Estimates, from a fitted model

# ML-estimated θ_D [kelvins]; ML-estimated average atomic volume [Å³]; ML-estimated incompressibility [GPa]; ML-estimated formation enthalpy [eV per atom]; ML-estimated thermal conductivity [W/m·K]
Ce$_{2}$Si$_{3}$ is 330, 21.7, 82, -0.75, 4.28
Bi$_{1.4}$Ce$_{0.6}$Rh$_{3.5}$S$_{2}$ is 230, 18.15, 125, -0.64, 1.69
V$_{6}$LuGe$_{6}$ is 500, 15.06, 156, -0.44, 5.01
Ni0.7Co0.3Ge is 380, 13.35, 147, -0.29, 29.0
PtLaGe$_{3}$ is 280, 20.0, 107, -0.79, 22.3
Bi$_{5}$Al$_{4}$Zn$_{5}$ is 190, 25.8, 48.6, -0.05, 3.64
AlCeP (I4$_{1}$md, tetragonal) is 340, 22.5, 80, -1.2, 3.46
Nb$_{3}$In$_{0.7}$Si$_{0.3}$ is 280, 18.05, 172, -0.19, 8.7